# A fitted model's guesses for real and hypothetical materials (not first-principles results)

Calculations on La2UCu10Ge2 [Pnnm] with ML-DFT-r2SCAN yield a bulk modulus of 106 GPa. Calculations on Cu2InGaSe4 [I-4] with ML-DFT-r2SCAN yield an electronic permittivity of 10.3. With ML-r2SCAN+rVV10, we obtain for glassy Zr17.6Si9.5Hf4.1La2.7O66.2 (remark: a learned potential made the glass) a Young's modulus of 109 GPa. With ML-DFT-HSE06, we obtain for glassy GeSbS (atomic ratio Ge:Sb:S = 32:18:50) (remark: a learned potential made the glass) a predicted gap without tail states of 2.09 eV. With ML-DFT-r2SCAN, we obtain for the (1 0 0) facet of CaMgSbC2F7 [P4/nmm] (from the bulk band edges) an ionization energy of 6.98 eV. Calculations on HgInP2 [I-42m] with ML-r2SCAN+rVV10, quasi-harmonic to first order yield a mean linear thermal expansion at 300 K by r2SCAN of 5.9 10⁻⁶/K. With an ML model of a dielectric-dependent hybrid with spin–orbit coupling, we obtain for the interface of BaZrO3 with Bi0.5La0.5ScO3 grown on GdScO3(001) (remark: this method failed a lab check) an electron barrier from the first layer into the second of -0.17 eV. With ML-r2SCAN+rVV10, we obtain for GeSe2F12 [Pnnm] (remark: without LO-TO splitting) a highest zone-center phonon frequency of 746 cm-1. With ML-DFT-r2SCAN, we obtain for AgNb31N32 [Pm-3m] a predicted band gap of 0.00 eV. With ML-DFT-r2SCAN, we obtain for the (10-17) facet of Na2PtIn2 [R-3m] a surface energy of 0.40 J/m2. Calculations on ThZn2 [P63/mmc] with ML-r2SCAN+rVV10 yield a shear modulus of 41.5 GPa. With ML-DFT-r2SCAN, we obtain for ZnFe2F8 [P2_1/c] (for T = 300 K) an isotopically pure lattice thermal conductivity of 2.45 W/(m K).